# Predictions of a model fitted to DFT for known or invented materials

ML-r²SCAN predicts that Y3Pt2GaZn3 [P-62m] has a shear modulus of elasticity of 37 GPa.
ML-r²SCAN predicts that Y₄IrS₂ [Cmmm] has a shear modulus of elasticity of 41 GPa.